Surrogate-model predictions for known or invented materials (not simulated directly):

crystal; symmetry; system; method; remark; result
P6422 TaSi2(10-10) on C2/m Sc2Si2O7(010); -; -; ML-r²SCAN+rVV10; this method failed a lab check; work of separation (WoS) 1.85 J/m^2
CaCuCrS₃; #11; Ca_Cr defect, in the growth that favours it most; ML-r²SCAN with HSE06 band edges; further charges may be stable; formation energy with the Fermi level at midgap 1.32 eV
Ir5W(PSe4)6; P1; -; ML-r²SCAN+U; -; bulk modulus K 33.2 GPa
DyBiSe₃; #62; Va_Se defect, in the growth that favours it most; ML-r²SCAN with HSE06 band edges; further charges may be stable; formation energy with the Fermi level at midgap 1.09 eV
YSiTe₃; #2; at 300 K; ML-r²SCAN+rVV10; -; monoisotopic lattice thermal conductivity 1.74 W m⁻¹ K⁻¹
junction between In₀.₃₁₂₅Ga₀.₆₈₇₅As₀.₇₅P₀.₂₅ and In₀.₂₅Al₀.₇₅As₀.₇₅Sb₀.₂₅ on In₀.₆₈₇₅Ga₀.₃₁₂₅As(001); -; -; ML-HSE06+SOC; this method failed a lab check; band offset VBM(In₀.₃₁₂₅Ga₀.₆₈₇₅As₀.₇₅P₀.₂₅) − VBM(In₀.₂₅Al₀.₇₅As₀.₇₅Sb₀.₂₅) 0.16 eV
non-crystalline Ge₀.₁₂Sb₀.₅₇Te₀.₃₁; -; -; ML-r²SCAN; a learned potential made the glass; static dielectric constant 41.8
iron (110) on top of tantalum disilicide (0001) (C40 structure); -; -; ML-r²SCAN+rVV10; this method failed a lab check; interfacial cleavage energy 4.77 J/m^2